Formula & Theory & Interface dipole Δ [eV] \\
\hline
MgF$_{2}$(110)/BaSnO$_{3}$(100) interface & ML-r2SCAN+rVV10 & 1.4 \\
RbH(100)/BaAl$_{2}$O$_{4}$(0001) interface & ML-r2SCAN+rVV10 & -1.7 \\
P213 OsSi(100) on P63/mmc MoS2(0001) & ML-r2SCAN+rVV10 & 0.0 \\
Ta$_{3}$Al$_{2}$C(110)/RbLuSe$_{2}$(0001) interface & ML-r2SCAN+rVV10 & 2.7 \\
Cu(100)/LaCuO$_{2}$(01$\bar{1}$2) interface & ML-r2SCAN+rVV10 & 1.6 \\
Fe$_{3}$O$_{4}$(110)/SnO$_{2}$(110) interface & ML-r2SCAN+rVV10 & -1.3 \\
Cu$_{3}$Sn(100)/trigonal La$_{2}$O$_{3}$(0001) interface & ML-r2SCAN+rVV10 & 1.2 \\
Ba$_{3}$As$_{2}$O$_{8}$(0001)/Cu$_{2}$ZnSnSe$_{4}$(100) interface & ML-r2SCAN+rVV10 & -0.6 \\
P-3m1 MgCl2(0001) on Pnma LaRhO3(001), fit 2 & ML-r2SCAN+rVV10 & -0.5 \\
C2/m NbSb2(20-1) on P21/c ZrO2(110) & ML-r2SCAN+rVV10 & 1.1 \\
NiAl(110)/WO$_{3}$(001) interface & ML-r2SCAN+rVV10 & -1.2 \\
ThN(100)/AlF$_{3}$(01$\bar{1}$2) interface & ML-r2SCAN+rVV10 & -2.3 \\
CsCuO(100)/TiS$_{3}$(101) interface & ML-r2SCAN+rVV10 & -2.3 \\
P63/mmc LaSeF(0001) on P42/mnm SnO2(110) & ML-r2SCAN+rVV10 & -1.3 \\
MgTe$_{2}$(110)/NaCl(110) interface, lattice match 2 & ML-r2SCAN+rVV10 & 1.4 \\
Fm-3m CsF(100) on Cmcm NaAlF4(010) & ML-r2SCAN+rVV10 & -0.6 \\